Output of a DFT surrogate:

According to ML-r²SCAN, ZrPt₃Si (zirconium platinum silicide) in P4/nmm has a Young's modulus of 231 GPa.
At the ML-r²SCAN level, MgPt₂IrLu intermetallic in P4/mmm shows a Young's modulus of 196 GPa.
According to ML-r²SCAN, Hf15IO32 in P1 has a Young's modulus of 249 GPa.
At the ML-r²SCAN level, Sc₂Pd₄BeSi (scandium palladium beryllium silicide) in Amm2 shows a Young's modulus of 131 GPa.
At the ML-r²SCAN level, ZrNi₃ intermetallic in Pm-3m shows a Young's modulus of 206 GPa.
At the ML-r²SCAN+rVV10 level, Li₆Ca₅Cu₄S₁₀ (lithium calcium copper sulfide) in P-3m1 shows a Young's modulus of 104 GPa.
At the ML-r²SCAN+rVV10 level, Y6Ge2Sn3Se in C2/m shows a Young's modulus of 100 GPa.
At the ML-r²SCAN+rVV10 level, CdInSbS in Cc shows a Young's modulus of 51 GPa.